Calculated results with some random noise added

## quartz (silicon dioxide) (P3₂21), C-C pair (C(Si)–C(Si))
approximate HSE06 results
remark: the host may rearrange around C_Si–C_Si(-1); the host may rearrange around C_Si–C_Si(-2); some electrons of C_Si–C_Si(-2) may be the host's own
double acceptor level (-1/-2) above Ev: 7.45 eV

## β-gallium(III) oxide (C2/m), Li-Li pair (Li(Ga)–Li(Ga))
approximate HSE06 results
remark: Li_Ga–Li_Ga(-4) may not be converged
transition level (-3/-4) above Ev: 3.25 eV